These calculated values have been blurred a little, so none is exact.

Result for F migration by the vacancy mechanism in LaAlO3 (R-3c, rhombohedral, on O's site, paired with a vacancy of O, charge +3) (remark: The guest and the vacancy have formal charges of one sign, so they may repel, and be kept together only by the definition), approximate DFT-HSE06 level, highest TS energy among impurity hops: 0.82 eV.
The highest TS energy among impurity hops for vacancy-assisted diffusion of substitutional O on N sites in wurtzite AlN (charge state +2) (remark: The guest and the vacancy have formal charges of one sign, so they may repel, and be kept together only by the definition), according to approximate DFT-r2SCAN, is about 4.15 eV.
The approximate DFT-r2SCAN result for the highest TS energy among impurity hops of vacancy-assisted diffusion of substitutional Re on Co sites in hcp Co is 0.9 eV.
The approximate DFT-HSE06 prediction for the highest TS energy among impurity hops of vacancy-assisted diffusion of substitutional N on C sites in 4H-SiC (charge state +2, unpaired electrons: 1) is about 4.5 eV.
For the highest TS energy among impurity hops for P migration by the vacancy mechanism in BN (F-43m, zinc-blende, on N's site, paired with a vacancy of N, charge +1), the approximate DFT-HSE06 value is about 4.5 eV.
The approximate DFT-HSE06 functional places the highest TS energy among impurity hops for vacancy-assisted diffusion of substitutional Si on Al sites in corundum Al2O3 (charge state -2) at about 2.14 eV.
Entry for vacancy-assisted diffusion of substitutional Mo on Co sites in hcp Co: approximate DFT-r2SCAN highest TS energy among impurity hops = 0.4 eV.
Evaluating the highest TS energy among impurity hops for vacancy-assisted diffusion of substitutional N on O sites in wurtzite ZnO (charge state +1) with approximate DFT-HSE06 gives 0.94 eV.
